Estimates for ideal, clean interfaces

formula; method; remark; W_sep [J/m²]
NbB2(10-11) [P6/mmm] on a Mo3B2(110) [P4/mbm] substrate; surrogate r2SCAN+rVV10; -; 5.31
Cr(100) [Im-3m] on a BaMoO3(100) [Pm-3m] substrate; surrogate r2SCAN+rVV10; -; 4.03
NdTe(100) [Fm-3m] on a MgCl2(0001) [P-3m1] substrate; surrogate r2SCAN+rVV10; this method failed a lab check: work of separation; 0.2
Ir(001)/N-terminated Ti3AlN(001) interface; surrogate r2SCAN+rVV10; this method has passed no lab check, and failed one on pairs that react; 5.05
Im-3m Li(110) on R-3m RbSmSe2(10-14); surrogate r2SCAN+rVV10; this method failed a lab check: work of separation; 0.84
AlTi4N3(0001) [P63/mmc] on a TmAu(111) [Pm-3m] substrate; surrogate r2SCAN+rVV10; -; 3.29
RuB2(001) [Pmmn] on a Sr4P2O(001) [I4/mmm] substrate; surrogate r2SCAN+rVV10; this method failed a lab check: work of separation; 2.41
Fm-3m Al(100) on Fm-3m Au(100); surrogate r2SCAN+rVV10; -; 3.13
ScNi2(110) [Fd-3m] on a Cu(111) [Fm-3m] substrate; surrogate r2SCAN+rVV10; -; 3.76
Al(110) [Fm-3m] on a TiTc(111) [Pm-3m] substrate; surrogate r2SCAN+rVV10; -; 5.48
Pm-3m MgAg(110) on P63mc AlN(10-10); surrogate r2SCAN+rVV10; this method failed a lab check: work of separation; 1.59
LiPb(01-12) [R-3m] on a TaRuSb(110) [F-43m] substrate; surrogate r2SCAN+rVV10; this method failed a lab check: work of separation; 1.76
PbSe(110) [Fm-3m] on a HfPdSn(100) [F-43m] substrate; surrogate r2SCAN+rVV10; -; 1.41
Ta(110) [Im-3m] on an YNi2(100) [Fd-3m] substrate; surrogate r2SCAN+rVV10; -; 3.8
Pd2B(101) [Pnnm] on a Ni3C(11-23) [R-3c] substrate; surrogate r2SCAN+rVV10; -; 3.68
AuSn4(010) [Ccce] on a V3B2(100) [P4/mbm] substrate; surrogate r2SCAN+rVV10; -; 2.96
BaMg2Sb2(0001) [P-3m1] on an AlAs(111)A [F-43m] substrate; surrogate r2SCAN+rVV10; -; 1.02
V2MoO8(010) [Cmm2] on a C(110) [Fd-3m] substrate; surrogate r2SCAN+rVV10; -; 1.73
PtTe(0001) [R-3m] on an YOF(0001) [R-3m] substrate; surrogate r2SCAN+rVV10; this method failed a lab check: work of separation; 0.37
CoGe(001) [C2/m] on a SrZnF4(001) [I41/a] substrate; surrogate r2SCAN+rVV10; this method failed a lab check: work of separation; 0.82
RhSi(111) [P213] on an YOF(0001) [R-3m] substrate; surrogate r2SCAN+rVV10; this method failed a lab check: work of separation; 0.78
Ta3N5(110) [Cmcm] on an InPO4(011) [Cmcm] substrate; surrogate r2SCAN+rVV10; -; 1.45
MgCu2(100) [Fd-3m] on an YbHg(100) [Pm-3m] substrate; surrogate r2SCAN+rVV10; -; 2.24
Ba(110)/tetragonal zirconia-type HfO2(101) interface; surrogate r2SCAN+rVV10; this method failed a lab check: a work of adhesion's change between two substrates; 1.01
BaSnO3(110) [Pm-3m] on a CdGeAs2(110) [I-42d] substrate; surrogate r2SCAN+rVV10; -; 1.28
Mo3B2(100) [P4/mbm] on an OsAl2(001) [I4/mmm] substrate; surrogate r2SCAN+rVV10; this method failed a lab check: work of separation; 4.38
Fddd BaAu2P4(001) on P63/mmc BN(0001); surrogate r2SCAN+rVV10; -; 0.3
NdSe(100) [Fm-3m] on a TaBO4(110) [I41/amd] substrate; surrogate r2SCAN+rVV10; this method failed a lab check: work of separation; 1.24
Mo2N(001) [I41/amd] on a RuO2(100) [P42/mnm] substrate; surrogate r2SCAN+rVV10; -; 3.63
I4/mmm TiAl3(001) on Fm-3m Pd(111); surrogate r2SCAN+rVV10; -; 4.93
Ca(100) [Fm-3m] on a Ru(0001) [P63/mmc] substrate; surrogate r2SCAN+rVV10; -; 2.4
NaI(100) [Fm-3m] on an Ag2BaSnS4(001) [I222] substrate; surrogate r2SCAN+rVV10; -; 0.25